Machine-learning estimates, not calculations

Q: What does surrogate r²SCAN+rVV10 give for the rhombohedral InSe(0001)/tetragonal Ba2HfS4(110) interface?
A: The work of separation is 0.19 J/m².

Task: estimate the surrogate r²SCAN+rVV10 result for the interface between Zr(0001) and Ti-terminated Ti5Si3(0001) (Mn5Si3 type) (remark: this method has passed no lab check, and failed one on pairs that react).
Answer: work of separation 3.3 J/m²

Q: What does surrogate r²SCAN+rVV10 give for the tetragonal Pd4S(110)/WC-type ZrTe(10-10) interface?
A: The work of separation is 1.72 J/m².

Task: estimate the surrogate r²SCAN+rVV10 result for the trigonal Co2AlSi2(0001)/cubic InSb(100) interface (remark: this method failed a lab check: work of separation).
Answer: work of separation 1.07 J/m²

Q: What does surrogate r²SCAN+rVV10 give for the hexagonal WC(11-20)/fcc Ag(100) interface?
A: The work of separation is 2.72 J/m².

Task: estimate the surrogate r²SCAN+rVV10 result for the rhombohedral Bi(0001)/olivine-type BeAl2O4(100) interface (remark: this method failed a lab check: work of separation).
Answer: work of separation 0.64 J/m²

Q: What does surrogate r²SCAN+rVV10 give for the interface between Al(111) and NaTaO3(010) (orthorhombic perovskite type) (remark: this method failed a lab check: a work of adhesion's change between two substrates)?
A: The work of separation is 0.73 J/m².

Task: estimate the surrogate r²SCAN+rVV10 result for the L12 NbRh3(100)/hexagonal Nb3S4(10-10) interface.
Answer: work of separation 2.29 J/m²

Q: What does surrogate r²SCAN+rVV10 give for Cmcm Al2TiO5(010) on Fm-3m CsF(110)?
A: The work of separation is 0.98 J/m².

Task: estimate the surrogate r²SCAN+rVV10 result for the cubic HfRu(111)/cubic Ir(111) interface.
Answer: work of separation 4.88 J/m²

Task: estimate the surrogate r²SCAN+rVV10 result for the tetragonal TiGa3(101)/cubic LaCd(100) interface.
Answer: work of separation 2.6 J/m²

Task: estimate the surrogate r²SCAN+rVV10 result for P63/mmc TiSe(10-10) on Pm-3m CoGa(111).
Answer: work of separation 2.16 J/m²